Output of a DFT surrogate for possibly hypothetical materials (not simulated directly).

compound, space group, system, method, remark, result
S in the Ti matrix (T = 500 K), -, -, ML-r2SCAN, -, free energy of grain boundary segregation -0.51 eV
V3O5, Cc, -, ML-r2SCAN+U, -, predicted energy band gap 0.37 eV
LaScO3/BaHf0.25Ge0.75O3 on Ba0.5Pb0.5Sn0.5Ti0.5O3(001), -, -, an ML model of a dielectric-dependent hybrid + SOC, this method failed a lab check, conduction-band edge of the second layer above that of the first layer -2.84 eV
Nd3Mn2Sb3O14, R-3m, "neodymium–manganese anti-site defect pair, charge: 0", ML-r2SCAN+U, -, swap energy ΔE_swap for two nearby atoms 0.70 eV
BL MnGa2S4, -, -, ML-r2SCAN+rVV10, this method failed a lab check, work of separation W_sep 0.298 J/m²
HfHg7As16, P1, -, ML-r2SCAN+rVV10, -, E_f 0.04 eV/atom
Ra8In8O19, Cm, at a temperature of 300 K, ML-r2SCAN, -, κ_lat without phonon-isotope scattering 1.55 W/(m K)
"In0.375Al0.125Ga0.5P/AlGaAs (Al content 25%) heterojunction, coherently strained to (001)-oriented GaAs", -, -, ML-HSE06 + SOC, this method failed a lab check, conduction-band edge of the second layer above that of the first layer -0.11 eV